Machine-learning estimates for real and hypothetical materials (not simulated directly)

With ML-r2SCAN+rVV10, we obtain for titanium nitride (001)/Sc-ended scandium diboride (11−21) (aluminium diboride structure) (remark: this method failed a lab check) a work of separation W<sub>sep</sub> of 1.59 J/m2.
With ML-r2SCAN+rVV10, we obtain for sodium(110)/molybdenum disilicide (110) (molybdenum disilicide structure) (remark: this method failed a lab check) a work of separation W<sub>sep</sub> of 1.18 J/m2.
Calculations on chromium(110)/lithium fluoride (001) (rock salt structure) with ML-r2SCAN+rVV10 (remark: this method failed a lab check) yield a work of separation W<sub>sep</sub> of 0.32 J/m2.
With ML-r2SCAN+rVV10, we obtain for ruthenium(0001)/TaN-ended ditantalum nitride (10−11) (ε-Fe2N structure) (remark: this method failed a lab check) a work of separation W<sub>sep</sub> of 3.71 J/m2.
Calculations on scandium(0001)/titanium disilicide (001) (C49 structure) with ML-r2SCAN+rVV10 (remark: this method failed a lab check) yield a work of separation W<sub>sep</sub> of 3.49 J/m2.
With ML-r2SCAN+rVV10, we obtain for Ce(001) on Ta3N5(011) (pseudobrookite structure) (remark: this method failed a lab check) a work of separation W<sub>sep</sub> of 2.56 J/m2.
With ML-r2SCAN+rVV10, we obtain for osmium(0001)/cobalt disilicide (111) (fluorite structure) (remark: this method failed a lab check) a work of separation W<sub>sep</sub> of 4.35 J/m2.
Calculations on beryllium(0001)/magnesium gallate (001) (spinel structure) with ML-r2SCAN+rVV10 (remark: this method failed a lab check) yield a work of separation W<sub>sep</sub> of 0.77 J/m2.